Estimates for ideal, clean interfaces

ML-estimated r²SCAN+rVV10 gives LaBi(100) [Fm-3m] on top of FeF2(001) [P42/mnm] (remark: this method failed a lab check: work of separation) a work of separation of 1.81 J/m².
ML-estimated r²SCAN+rVV10 gives SrPd5(0001) [P6/mmm] on top of Pt3Te4(0001) [R-3m] a work of separation of 1.95 J/m².
ML-estimated r²SCAN+rVV10 predicts that ZrNi3(10-10) [P63/mmc] on top of PtO2(110) [Pnnm] (remark: this method failed a lab check: work of separation) has a work of separation of 4.02 J/m².
ML-estimated r²SCAN+rVV10 predicts that NbIr(100) [P4/mmm] on top of Y5Si3(10-10) [P63/mcm] has a work of separation of 4.41 J/m².